Rough figures, taken from calculations and perturbed at random.

We report the approximate r2SCAN meta-GGA ε(1-/0) − E_v for an Y substitutional on Al (Y_{Al}) in AlN (remark: at or just beyond a band edge in HSE06) as 5.39 eV.
Approximate r2SCAN+rVV10 with HSE06 band edges puts the CBM of the top layer relative to the bottom layer for a vertical ZrSSe/WTeS heterostructure of monolayers at about -0.80 eV.
The approximate PBE0 result for the binding energy E_b (isolated defects minus complex) for C_{O}³⁺ + Ta_{Hf}¹⁺ → (C_{O}-Ta_{Hf})⁴⁺ of C on O's site next to Ta on Hf's site in monoclinic HfO2 (P21/c) is -0.67 eV.
Modelling the Bi₀.₅La₀.₅ScO₃/Ag₀.₅K₀.₅TaO₃ heterojunction, pseudomorphic on K₀.₅Ag₀.₅TaO₃(001) with approximate dielectric-dependent hybrid+SOC, one finds that the VBM of the first layer relative to the second layer is about 0.50 eV.
Within approximate r2SCAN meta-GGA, the segregation energy from bulk Ge for B in place of Ge at the interface of GaAs on Ge(110) (1.46×10¹⁴ per cm²) comes to about 0.06 eV.
Density functional theory with approximate HSE06 hybrid DFT puts the ε(1+/2+) − E_v for a F substitutional on O neighboring a Zr-site vacancy (F_{O}–V_{Zr}) in zircon (ZrSiO₄) (remark: the host may rearrange around F_O–v_Zr(+2); a lower state of F_O–v_Zr(+2) may be missing; the host may rearrange around F_O–v_Zr(+1)) at about 0.9 eV.
In this work, the lowest total energy found for defects 4.52 Å apart minus that of the nearest pair in the -2 charge state for Al on a lattice site neighboring In on a lattice site (Al_{Si}–In_{Si}) in Si at the approximate r2SCAN meta-GGA level is -0.6 eV.
Q: What is the approximate r2SCAN meta-GGA solute-vacancy binding energy (positive = attractive) for migration of the Ti_{Cu}–V_{Cu} pair in Cu? A: about 0.05 eV.
If approximate HSE06 hybrid DFT is used for the Ge-on-Si(110) heterointerface, the resulting VBM of Ge relative to Si is 0.96 eV.
[approximate r2SCAN (VASP, relaxed, k points: 4, spin orbit: False)] The E_seg relative to the bulk for the Sb-for-Ge substitution at plane 5, site 1 (4-fold coordinated by Ge) in a-Ti₀.₅₀Ge₀.₅₀-on-Ge contact sample 1 is -0.11 eV.
With the approximate HSE06 hybrid DFT functional, the binding energy E_b (isolated defects minus complex) for neutral defects for a N substitutional on S neighboring a W substitutional on Mo (N_{S}–W_{Mo}) in 2H-MoS₂ (P6₃/mmc, no. 194) works out to about 0.14 eV.
The short answer is that the approximate r2SCAN+rVV10 with HSE06 band edges CBM of the top layer relative to the bottom layer for a vertical ZrNCl/PtSe₂ heterostructure of monolayers is about -0.52 eV.
The predicted CBM of the second layer relative to the first layer for InP/In0.9375Ga0.0625As on InP(001), using approximate HSE06+SOC, is about -0.26 eV.
With exchange and correlation described by approximate r2SCAN+rVV10 with HSE06 band edges, the VBM of the bottom layer relative to the top layer for a vertical GaSe/BiOI heterostructure of monolayers (remark: this method failed a lab check: barrier for holes) is about -0.6 eV.
Within approximate HSE06 hybrid DFT, the metastable E_c − ε(4-/3-) for a lanthanum–oxygen divacancy (V_{La}–V_{O}) in hexagonal La₂O₃ comes to -0.08 eV.
The approximate r2SCAN meta-GGA result for the shift of the VBO and CBO (Al₀.₅Ga₀.₅As − GaAs) of the Sc-for-Al or Sc-for-Ga substitution at the heterointerface of Al₀.₅Ga₀.₅As on (001)-oriented GaAs (areal density 1.56 × 10¹⁴ cm⁻²) is about 0.01 eV.
If approximate r2SCAN+rVV10 with HSE06 band edges is used for a vertical GaSe/BiI₃ heterostructure of monolayers, the resulting CBM of the top layer relative to the bottom layer is about 1.40 eV.
